Surrogate-model predictions for materials that may not exist (not simulated directly)

compound  symmetry  method  remark  result
LaPt4Cu6  P-6m2  ML-r2SCAN  -  reflectance (450 nm) 54.0 %
rhombohedral AgNiLa2Te4  R3m, #160  ML-r2SCAN+rVV10  -  Young's modulus 40.7 GPa
amorphous Co68La32 oxide  -  ML-r2SCAN+rVV10  a learned potential made the glass  mean bond length 2.241 Å
tetragonal RuMgSn4  I4/mcm, #140  ML-r2SCAN  -  cohesive energy with spin-orbit coupling 3.48 eV/atom
orthorhombic YIr6Zn5  Cmmm, #65  ML-r2SCAN  -  density 14.9 g/cm³
tetragonal Mg2GaO3Br  P4/nmm, #129  ML-r2SCAN+U+rVV10  -  Debye temperature 424 K
Sr5Mg2Co3O10  Cmmm  ML-r2SCAN+U  -  largest atomic moment 2.52 μB
Ba6SeTi2O12Cl2  P-3m1  ML-r2SCAN  -  vibrational free energy (298 K) 9 meV/atom
LaNiIr2Si2  Imma  ML-r2SCAN  -  sunlight absorbed by an opaque piece 48.5 %
MoSiAg2  I4/mmm  ML-r2SCAN  -  formation energy with spin-orbit coupling 0.15 eV/atom
trigonal Cs3SrPb2Br9  P-3m1, #164  ML-r2SCAN+rVV10  -  predicted least direct gap with spin-orbit coupling 2.35 eV
hexagonal Sc2WIn3  P63/mmc, #194  ML-r2SCAN  -  absorption of a small sphere in water (400 to 700 nm) 12.6 μm²/μm³